These calculated values have been blurred a little, so none is exact.

For LaIr5 on 3C-SiC(110) (remark: this method failed its lab check), the p-type Schottky barrier height at the approximate r2SCAN with HSE06 band edges level of theory is about 1.55 eV.
What does approximate r2SCAN+rVV10 with HSE06 band edges give for the conduction band offset (PtSSe relative to PtTe2) of a PtSSe/PtTe2 van der Waals heterostructure? about 0.14 eV.
For diffusion of interstitial Br in wurtzite GaN (-1 charge state), approximate HSE06 hybrid DFT gives the migration barrier in all three dimensions as about 1.2 eV.
Next is an In2Se3-oct/PtO2 van der Waals heterostructure (remark: this method failed a lab check: barrier for holes), where approximate r2SCAN+rVV10 with HSE06 band edges puts the valence band offset (PtO2 relative to In2Se3-oct) at -0.8 eV.
